single-layer PtSe2 supported on Au (110) by ML-r²SCAN+rVV10 => unrelaxed interfacial cleavage energy 0.95 J/m²
amorphous SiO2/HfO2 with an oxide layer of 75% Sc and 25% Bi by ML-r²SCAN (remark: a learned potential made the glass; this method failed a lab check; the HfO2 is largely crystalline) => gate threshold voltage shift -0.307 V
LiSr2IO6 [P-1] by ML-r²SCAN => bulk modulus 88 GPa
α-Cr, isolated Cu solute atom by ML-r²SCAN => solution energy referenced to the solute's elemental chemical potential 0.90 eV
Pb3SnAu4 [Pm-3m], Pb and Sn on each other's sites, charge: 0 by ML-r²SCAN+rVV10 => formation energy of a pair of neighbouring anti-site defects -0.10 eV
Cu4AuGa [P3m1] by ML-r²SCAN => estimated E_gap 0.00 eV
SrZnSi2P4 [I-4] by ML-r²SCAN (remark: without LO-TO splitting) => highest phonon wavenumber at q = 0 (without LO–TO splitting) 488 1/cm
InxGa1−xN (x = 0.125)/In0.3125Al0.1875Ga0.5N (substrate: AlN(0001)) by ML-HSE06 with spin–orbit coupling (remark: this method failed a lab check) => valence band offset Ev(In0.125Ga0.875N) − Ev(In0.3125Al0.1875Ga0.5N) -0.07 eV